# Approximate values from a learned model

trigonal ReRuOsSi<sub>6</sub> (P-3m1, No. 164), (01-12) surface plane; ML-r2SCAN meta-GGA; surface energy 1.86 J/m²
monoclinic Y<sub>2</sub>Cu<sub>3</sub>Al<sub>9</sub> (C2/c, No. 15); ML-r2SCAN meta-GGA; estimated band gap 0.00 eV
amorphous aluminum lanthanum oxynitride (Al<sub>0.78</sub>La<sub>0.22</sub>O<sub>0.83</sub>N<sub>0.447</sub>); ML-r2SCAN+rVV10 (remark: a learned potential made the glass); formation energy -2.63 eV/atom
interface of MgTe with Hg<sub>0.5625</sub>Mg<sub>0.4375</sub>Te grown on CdTe(001); ML-HSE06 + spin-orbit coupling (remark: this method failed a lab check); electron barrier from the first layer into the second -1.30 eV
triclinic La<sub>17</sub>Al<sub>6</sub>CrO<sub>36</sub> (P1, No. 1); ML-r2SCAN meta-GGA; estimated band gap 2.73 eV
In0.3125Ga0.6875As0.5625Sb0.4375/Al0.0625Ga0.9375As on GaAs(110); ML-HSE06 + spin-orbit coupling (remark: this method failed a lab check); electron barrier from the first layer into the second 0.21 eV
RbSi3BP4 (P21/m), at 300 K; ML-r2SCAN+rVV10; isotopically pure lattice thermal conductivity 5.3 W/(m K)
interface of KNbO<sub>3</sub> with LaGa<sub>0.5</sub>Sc<sub>0.5</sub>O<sub>3</sub> grown on Ba<sub>0.5</sub>Ca<sub>0.5</sub>HfO<sub>3</sub>(001); an ML model of a dielectric-dependent hybrid + spin-orbit coupling (remark: this method failed a lab check); electron barrier from the first layer into the second 3.34 eV
a-Te<sub>0.5</sub>Ge<sub>0.31</sub>Sn<sub>0.13</sub>As<sub>0.06</sub>; ML-r2SCAN+rVV10 (remark: a learned potential made the glass); Young's modulus 27.6 GPa
Zr23SnO48 (Pmn21); ML-r2SCAN+U; bulk modulus 196 GPa
Sr2Mg2O2SeS (P3m1), S vacancy; ML-DD-RSH-CAM (remark: further charges may be stable); transition level above valence band (0/-1) 4.43 eV
a-Te<sub>0.65</sub>Si<sub>0.29</sub>Sb<sub>0.06</sub>; an ML model of a learned potential; density 4.46 g/cm³